{"compound": "La5Pt4", "space_group": "C2/m", "method": "ML-DFT-r2SCAN", "G [GPa]": 16.8}
{"compound": "F-43m ZnTe (111)A with a P6_3/mmc PdTe (0001) overlayer, fit 3", "method": "ML-r²SCAN+rVV10", "remark": "this method failed a lab check", "work of separation [J/m²]": 0.88}
{"compound": "MgInBF6", "space_group": "P312", "method": "ML-DFT-r2SCAN", "ε_inf": 2.21}
{"compound": "ZnScO", "space_group": "P4/nmm", "method": "ML-DFT-HSE06", "predicted band gap [eV]": 0.00}
{"compound": "BeMg4Se5", "space_group": "R3m", "system": "Mg and Be on each other's sites, charge: 0", "method": "ML-r²SCAN+rVV10", "formation energy of a close antisite pair [eV]": -0.36}
{"compound": "Ba5Au4", "space_group": "P2_1/c", "method": "ML-DFT-r2SCAN", "predicted band gap [eV]": 0.00}
{"compound": "Ca0.5Pb0.5TiO3/LaAl0.75Sc0.25O3 on a (001) BiAl0.25Y0.75O3 substrate", "method": "an ML model of a dielectric-dependent hybrid + SOC", "remark": "this method failed a lab check", "CBM of the second layer relative to the first layer [eV]": 2.28}
{"compound": "crystalline W3Nb electrode on a-Al2O3, with 4.5 O/nm² at the interface", "method": "ML-DFT-r2SCAN", "remark": "a learned potential made the glass", "unrelaxed work of separation [J/m²]": 2.12}